Estimated by a model fitted to DFT

monoclinic HfO2 (space group P21/c), complex of Te substituting for O and an extra, interstitial O atom | surrogate HSE06 | energy gain upon Te_O(0) + O_i(-2) → Te_O–O_i(-2): 0.83 eV